Rough figures, taken from calculations and perturbed at random.

This section concerns the boron–aluminum complex (BC–AlC) in diamond (C), whose lowest energy found relative to the nearest pair (charge -2, 3.56 Å apart) in approximate r2SCAN is about -2.31 eV.
The approximate HSE06 value of the migration barrier (within the (1 1 1) plane) for gold diffusing interstitially in fluorite-type CaF₂ (1- charge state) (remark: In r2SCAN a form with the displaced host atom further from the guest, or the host further rearranged, lies up to 0.6 eV below the lowest compact form; The lowest form's or the saddle's largest moves, in the smaller cell and then in HSE06, add up to over 0.8 Å, so HSE06's value is less sure) is about 0.2 eV.
Note on N on O's site next to Zr on La's site in hexagonal La2O3 (P-3m1): metastable transition level below conduction band (+3/+2) with approximate HSE06 is 2.77 eV.
According to approximate HSE06, the metastable transition level above valence band (-1/-2) for oxygen-site carbon (CO) in monoclinic ZrO₂ (P2₁/c) equals 2.7 eV.
In the approximate HSE06 description of the nickel–aluminum complex (Niᵢ–Al_Si) in diamond cubic Si, the binding energy (positive if they attract) (Fermi level at mid-gap) is about 0.3 eV.
